Rough figures, taken from calculations and perturbed at random

The V_O defect paired with substitutional Mg on the Hf site at nearest-neighbour distance in o-HfO2 (Pca21) was studied in approximate HSE06 (remark: the host may rearrange around Mg_Hf–v_O(+2)), where its transition level below conduction band (+2/0) equals 4.83 eV.

An Al vacancy paired with interstitial H in θ-Al2O3 was studied in approximate HSE06, where its -1/-2 transition level relative to the CBM (downward) equals 4.19 eV.

Within approximate HSE06, a complex of a missing Zn atom and a H interstitial in InGaZnO4 (P2/m) (an ordered alloy) (remark: the host may rearrange around v_Zn–H_i(+1)) is found to have a +1/-1 transition level relative to the CBM (downward) of 2.42 eV.

Within approximate HSE06, Sn in place of one Ga atom beside a Ge atom occupying a Ga site in β-Ga2O3 (remark: at or just beyond a band edge in HSE06) is found to have a depth of the +2/0 level below the CBM of -0.3 eV.

N on O's site next to a vacancy of O in bixbyite Sc2O3 was studied in approximate HSE06, where its +2/+1 thermodynamic level below the CBM equals 4.52 eV.